Neural-network predictions for known or invented materials (not simulated directly)

ML-DFT (r2SCAN) predicts that amorphous Co85B10P5 (at.%) (remark: a learned potential made the glass) has an energy of formation from the elements of 0.04 eV/atom.
ML-r²SCAN+rVV10 predicts that amorphous Sn33Pb27Te23Ti17 oxide (remark: a learned potential made the glass) has an energy of formation from the elements of -1.82 eV/atom.
ML-DFT (r2SCAN) predicts that non-crystalline CoW (atomic ratio Co:W = 94:6) (remark: a learned potential made the glass) has an energy of formation from the elements of 0.16 eV/atom.
ML-DFT (r2SCAN) gives amorphous Co83B7P10 (at.%) (remark: a learned potential made the glass) an energy of formation from the elements of -0.01 eV/atom.
ML-r²SCAN+rVV10 gives FeBCH glass (atomic ratio Fe:B:C:H = 15:65:9:11, 2.198 g/cc) (remark: a learned potential made the glass) an energy of formation from the elements of 0.20 eV/atom.
ML-r²SCAN+rVV10 gives Al–Ta–O glass (29.6 at.% Al, 7.4 at.% Ta and 63 at.% O) (remark: a learned potential made the glass) an energy of formation from the elements of -3.17 eV/atom.
ML-r²SCAN+rVV10 gives SrSeS glass (atomic ratio Sr:Se:S = 24:51:25) (remark: a learned potential made the glass) an energy of formation from the elements of -0.75 eV/atom.
ML-r²SCAN+rVV10 predicts that GeAsTe glass (atomic ratio Ge:As:Te = 4:14:82) (remark: a learned potential made the glass) has an energy of formation from the elements of 0.12 eV/atom.
ML-r²SCAN+rVV10 gives amorphous Hf95Si5 oxynitride with 75% N (remark: a learned potential made the glass) an energy of formation from the elements of -2.19 eV/atom.
ML-DFT (r2SCAN) predicts that non-crystalline CoY (atomic ratio Co:Y = 91:9) (remark: a learned potential made the glass) has an energy of formation from the elements of 0.05 eV/atom.
ML-r²SCAN+rVV10 gives amorphous In45Ga33Sn22 oxide (remark: a learned potential made the glass) an energy of formation from the elements of -1.84 eV/atom.
ML-r²SCAN+rVV10 predicts that amorphous Bi21Se79 (remark: a learned potential made the glass) has an energy of formation from the elements of -0.06 eV/atom.
ML-r²SCAN+rVV10 gives TiSiTe glass (atomic ratio Ti:Si:Te = 16:11:73) (remark: a learned potential made the glass) an energy of formation from the elements of -0.17 eV/atom.
ML-r²SCAN+rVV10 gives amorphous As34Si43Se23 (remark: a learned potential made the glass) an energy of formation from the elements of -0.06 eV/atom.
ML-r²SCAN+rVV10 predicts that amorphous Mg96Ba4 oxide (remark: a learned potential made the glass) has an energy of formation from the elements of -2.81 eV/atom.
ML-DFT (r2SCAN) gives non-crystalline MoNiCoSi (atomic ratio Mo:Ni:Co:Si = 73:12:6:9) (remark: a learned potential made the glass) an energy of formation from the elements of 0.15 eV/atom.